Machine-learning estimates for materials that may not exist:

Calculations on the junction between InP and Ga₀.₆₈₇₅In₀.₃₁₂₅Sb on a (110) InP substrate with ML-HSE06 with spin–orbit coupling (remark: this method failed a lab check) yield a conduction band offset ΔEc (positive if lower in InP) of 0.2 eV.
With ML-HSE06 with spin–orbit coupling, we obtain for the junction between AlSb₀.₅₆₂₅As₀.₄₃₇₅ and Al₀.₆₂₅In₀.₃₇₅As on a (001) InP substrate (remark: this method failed a lab check) a conduction band offset ΔEc (positive if lower in AlAs₀.₄₃₇₅Sb₀.₅₆₂₅) of -0.2 eV.
With ML-HSE06 with spin–orbit coupling, we obtain for the junction between CdSe₀.₁₂₅S₀.₈₇₅ and In₀.₅Al₀.₄₃₇₅Ga₀.₀₆₂₅As on a (001) InP substrate (remark: this method failed a lab check) a conduction band offset ΔEc (positive if lower in CdS₀.₈₇₅Se₀.₁₂₅) of 0.4 eV.
With ML-HSE06 with spin–orbit coupling, we obtain for the junction between Ga₀.₃₁₂₅Al₀.₆₈₇₅Sb and In₀.₁₈₇₅Al₀.₀₆₂₅Ga₀.₇₅Sb on a (001) GaSb substrate (remark: this method failed a lab check) a conduction band offset ΔEc (positive if lower in Al₀.₆₈₇₅Ga₀.₃₁₂₅Sb) of -0.5 eV.